Estimated by a model fitted to DFT

| Compound | Space group | System | Method | Remark | Result |
|---|---|---|---|---|---|
| α-Al2O3 | R-3c | single K interstitial in the first coordination shell of Fe substituting for Al | surrogate HSE06 | shallow levels aren't counted | thermodynamic charge transition level (-1/-2) from the valence band 8.03 eV |
| Ge | - | Mn_Ge–V_Ge pair, q = +2, diamond-cubic | surrogate HSE06 | - | energy barrier for diffusion (excluding formation) 1.17 eV |
| hexagonal La2O3 | - | nearest-neighbor pair of an extra, interstitial lithium atom and nitrogen at an oxygen site | estimated HSE06 | shallow levels aren't counted | transition level above valence band (+5/+3) 1.64 eV |
| 4H-SiC | P63mc | nearest-neighbor pair of a P atom occupying a C site and Bi on the Si site | ML-predicted HSE06 | - | binding energy (positive if they attract) (Bi_Si(+1) + P_C(+1) → Bi_Si–P_C(+2)) -0.66 eV |
| α-quartz SiO2 | - | Te interstitial, q = 0 | ML-estimated r2SCAN | - | kinetic barrier to long-range diffusion 0.52 eV |
| wurtzite GaN | - | interstitial Be next to interstitial Ga | estimated HSE06 | - | energy lowering upon pairing, Be_i(+2) + Ga_i(+3) → Be_i–Ga_i(+5) -2.05 eV |
| LiTaO3 | R3c | migration of interstitial Ru, rhombohedral, charge +2 | ML-r2SCAN | - | diffusion barrier 2.52 eV |
| BAs | F-43m | Mo on interstitial sites in the +4 charge state, zinc-blende | ML-r2SCAN | - | rate-limiting migration barrier 2.65 eV |
| cubic diamond (C) | - | S on C's site next to interstitial Mn | ML-HSE06 | - | E_B (neutral) 3.07 eV |
| hafnon (HfSiO4) | - | H atom at an interstitial site beside a Nb atom occupying a Si site | ML-HSE06 | - | binding energy (Fermi level at mid-gap) -0.24 eV |
| zinc-blende GaAs | - | Cd replacing a Ga atom next to an extra, interstitial Fe atom | ML-HSE06 | - | stabilization energy of the pair in Cd_Ga(-1) + Fe_i(0) → Cd_Ga–Fe_i(-1) 0.13 eV |
| monoclinic Ga2O3 | - | P on the Ga sublattice directly beside Al on the Ga sublattice | ML-predicted HSE06 | shallow levels aren't counted | +2/0 level, VBM-referenced 3.69 eV |
| monoclinic ZrO2 | P21/c | nearest-neighbour configuration of one Al atom in place of a host Zr atom and an interstitial Cr atom | ML-HSE06 | shallow levels aren't counted | position of the +3/+2 level above the VBM 0.34 eV |
| α-quartz GeO2 | P3121 | Al on Ge's site next to interstitial Cr | surrogate HSE06 | - | binding energy (positive if they attract) (Al_Ge(-1) + Cr_i(0) → Al_Ge–Cr_i(-1)) 0.42 eV |
| WS2 | P63/mmc | vanadium migration by the interstitial mechanism, bulk 2H, charge +1 | ML-DFT-HSE06 | - | migration barrier 1.21 eV |
| rutile SnO2 | - | one C atom in place of a host O atom adjacent to F on the O sublattice | estimated HSE06 | - | binding energy (positive if they attract) (C_O(-1) + F_O(+1) → C_O–F_O(0)) 0.72 eV |
| YF3 | Pnma | +3 state of interstitial La atoms, orthorhombic | ML-estimated HSE06 | - | kinetic barrier to long-range diffusion 1.97 eV |
| monoclinic HfO2 | P21/c | nearest-neighbour configuration of Na substituting for Hf and an extra Cr atom between lattice sites | ML-predicted HSE06 | - | binding energy (positive if they attract) (Na_Hf(-3) + Cr_i(0) → Na_Hf–Cr_i(-3)) 0.65 eV |
| zinc-blende AlAs | - | complex of a Se atom occupying an As site and an extra, interstitial K atom | ML-estimated HSE06 | - | binding energy when E_F lies at the valence band's top -0.39 eV |
| ZnS | - | mobile interstitial Ru in the 0 charge state, zinc-blende | estimated r2SCAN | - | migration energy 1 eV |
| zinc-blende SiGe | F-43m | vacancy of Ge next to interstitial C, an ordered alloy | estimated HSE06 | - | pair binding energy (v_Ge(0) + C_i(+1) → v_Ge–C_i(+1)) 3.06 eV |
| zinc-blende CdTe | - | diffusing Mn interstitials in the +2 charge state | ML-estimated r2SCAN | - | rate-limiting migration barrier 0.54 eV |
| Cu | - | P(Cu) diffusing via V(Cu), fcc | estimated r2SCAN | - | migration enthalpy 0.9 eV |
| zinc-blende GaSb | - | W on Ga's site next to interstitial Na | surrogate HSE06 | - | neutral-state association energy 0.49 eV |